A fitted model's guesses (not first-principles results):

[ML-r2SCAN] C14H12O3 (space group P-1), (011) surface: ionization potential (IP) = 5.47 eV
[ML-r2SCAN] Pt₃P₄ (space group C2/m), neutral platinum vacancy, Pt-rich: E_form = 2.63 eV
[ML-r2SCAN] a-(HfO₂)₀.₇₈₇(SiO₂)₀.₁₄₉(Nb₂O₅)₀.₀₆₄ (remark: a learned potential made the glass): DC dielectric constant = 16.7
[ML-r2SCAN] MnCo₂Ge₂ (space group P-3m1): plasma energy ħω_p = 4.12 eV
[ML-r2SCAN with hybrid band edges] amorphous Sm1O0.33P0.78 on GaSb (remark: a learned potential made the glass; this method failed a lab check; 4f levels left out): CBO (Sm₁O₀.₃₃P₀.₇₈ relative to GaSb) = 1.16 eV
[ML-r2SCAN] Sc₁₇TiIr₆O₃₆ (space group P1): mh* = 16.4 m₀
[ML-r2SCAN+rVV10 with HSE06 band edges] α2-Ti₃Al(10-10)/rhombohedral Sb₂Te₃(0001) interface (remark: this method failed a lab check): barrier height ΦBn = -0.07 eV
[ML-r2SCAN] a-(TeO₂)₀.₇₁(Ta₂O₅)₀.₂₉ (remark: a learned potential made the glass): DC dielectric constant = 21.6
[ML-r2SCAN] Hg₂AlCr₃Se₈ (space group R-3m) (remark: without LO-TO splitting): highest phonon wavenumber at q = 0 (without LO–TO splitting) = 306 cm⁻¹
[ML-r2SCAN+rVV10, averaged at 300 K] Co₂CdGeO₄ (space group Pmn2₁): avg. mh* = 3.11 m₀
[ML-r2SCAN] TiVZn₆ (space group P-6m2) (remark: without LO-TO splitting): highest phonon wavenumber at q = 0 (without LO–TO splitting) = 243 cm⁻¹
[ML-HSE06] ordered Mg₀.₄Cd₀.₆Te₀.₂S₀.₈ (space group P2₁): predicted electronic band gap = 2.38 eV
[an ML model of a dielectric-dependent hybrid + spin-orbit coupling] LaScO3/BaZr0.5Sn0.5O3 on PbSnO3(001) (remark: this method failed a lab check): CBO (BaZr₀.₅Sn₀.₅O₃ relative to LaScO₃) = 0.09 eV
[ML-r2SCAN+rVV10 with HSE06 band edges] Fm-3m Au(111) on P-3m1 CaMg2Bi2(10-11) (remark: this method failed a lab check): barrier height ΦBn = 0.79 eV
[ML-HSE06 + spin-orbit coupling] interface of Al₀.₃₁₂₅Ga₀.₆₈₇₅As₀.₅P₀.₅ with Ge (substrate: Zn₀.₆₈₇₅Cd₀.₃₁₂₅S(001)) (remark: this method failed a lab check): VBO (Al₀.₃₁₂₅Ga₀.₆₈₇₅As₀.₅P₀.₅ relative to Ge) = -1.15 eV
[ML-r2SCAN] YMnNiC₂ (space group I-4m2): formation energy = -0.21 eV atom⁻¹